MgTeO4 shows an ML-estimated ΔH_f of around -1.9 eV/atom.
O8 Se3 Zn2 shows an ML-estimated ΔH_f of around -1.2 eV/atom.
Mg1 Mn2 shows an ML-estimated ΔH_f of around 0.07 eV/atom.
Fe1 Hf1 Ni1 shows an ML-estimated ΔH_f of around -0.34 eV/atom.
Cu1 F4 Li2 shows an ML-estimated ΔH_f of around -2.7 eV/atom.
F2 Ga2 O4 Si1 [Pnma, No. 62] shows an ML-estimated ΔH_f of around -2.8 eV/atom.
K1 Te2 Tl1 shows an ML-estimated ΔH_f of around -0.67 eV/atom.